ML-r²SCAN+rVV10 with HSE06 band edges predicts that the interface between Mg (0001) and ZnWO₄ (010) has an electron barrier of 0.29 eV.
ML-r²SCAN+rVV10 with HSE06 band edges predicts that the interface between Co (0001) and TiO2-terminated SrTiO₃ (001) has an electron barrier of 0.35 eV.
ML-r²SCAN+rVV10 with HSE06 band edges gives Au(111) on ScPO4(100) (zircon structure) an electron barrier of 2.59 eV.
ML-r²SCAN+rVV10 with HSE06 band edges predicts that the interface between Cr (110) and KCl (001) has an electron barrier of 1.82 eV.
ML-r²SCAN+rVV10 with HSE06 band edges predicts that the interface between Ag (001) and CaZrO₃ (001) has an electron barrier of 2.01 eV.
ML-r²SCAN+rVV10 with HSE06 band edges predicts that Ni(001) on Si2N2O(110) (sinoite structure) has an electron barrier of 4.16 eV.
ML-r²SCAN+rVV10 with HSE06 band edges predicts that the interface between Tl (0001) and PbO (001) has an electron barrier of 0.63 eV.
ML-r²SCAN+rVV10 with HSE06 band edges gives the interface between Cd (0001) and SrO (110) an electron barrier of 1.53 eV.
ML-r²SCAN+rVV10 with HSE06 band edges predicts that the interface between Cr (110) and Mg₂SiO₄ (100) has an electron barrier of 2.74 eV.
ML-r²SCAN+rVV10 with HSE06 band edges gives the interface between Pt (001) and Si₂N₂O (010) an electron barrier of 4.64 eV.
ML-r²SCAN+rVV10 with HSE06 band edges predicts that Pt(001) on KBr(001) (rock salt structure) has an electron barrier of 2.69 eV.
ML-r²SCAN+rVV10 with HSE06 band edges predicts that the interface between Ba (110) and SrF₂ (111) has an electron barrier of 1.20 eV.
ML-r²SCAN+rVV10 with HSE06 band edges gives Nb(110) on V2O5(001) (shcherbinaite structure) an electron barrier of 0.35 eV.
ML-r²SCAN+rVV10 with HSE06 band edges gives the interface between K (110) and Y₂O₃ (110) an electron barrier of 1.37 eV.
ML-r²SCAN+rVV10 with HSE06 band edges gives Ag(001) on Mg-ended KMgF3(001) (cubic perovskite structure) an electron barrier of 4.44 eV.
ML-r²SCAN+rVV10 with HSE06 band edges predicts that the interface between Pb (001) and BeAl₂O₄ (100) has an electron barrier of 4.98 eV.
ML-r²SCAN+rVV10 with HSE06 band edges predicts that the interface between RuAl (110) and SnO₂ (100) has an electron barrier of -0.36 eV.
ML-r²SCAN+rVV10 with HSE06 band edges predicts that the interface between Cu (001) and Y₂Si₂O₇ (111) has an electron barrier of 2.36 eV.
ML-r²SCAN+rVV10 with HSE06 band edges gives the interface between TiN (001) and tetragonal zirconia-type ZrO₂ (101) an electron barrier of 1.14 eV.
ML-r²SCAN+rVV10 with HSE06 band edges gives the interface between Ga (010) and layered boron nitride-type BN (0001) an electron barrier of 3.46 eV.
ML-r²SCAN+rVV10 with HSE06 band edges gives Mo(110) on CeO2(110) (fluorite structure) an electron barrier of 0.57 eV.
ML-r²SCAN+rVV10 with HSE06 band edges predicts that Ag(001) on CuAlO2(01−12) (delafossite structure) has an electron barrier of 1.45 eV.
ML-r²SCAN+rVV10 with HSE06 band edges gives the interface between Pt (111) and YTaO₄ (010) an electron barrier of 1.93 eV.
ML-r²SCAN+rVV10 with HSE06 band edges predicts that the interface between Sn (100) and Li₂O (110) has an electron barrier of 3.58 eV.